{"compound": "NiPt on an a-ZrO₂ substrate", "method": "ML-r2SCAN", "remark": "a learned potential made the glass", "unrelaxed work of separation [J/m²]": 1.82}
{"compound": "crystalline Ti3HfN4 on amorphous HfO2", "method": "ML-r2SCAN", "remark": "a learned potential made the glass", "unrelaxed work of separation [J/m²]": 2.01}
{"compound": "crystalline NbCu on an a-Al₂O₃ substrate", "method": "ML-r2SCAN", "remark": "a learned potential made the glass", "unrelaxed work of separation [J/m²]": 2.60}
{"compound": "crystalline Ti₃PdN₄ on an a-HfO₂ substrate", "method": "ML-r2SCAN", "remark": "a learned potential made the glass", "unrelaxed work of separation [J/m²]": 1.87}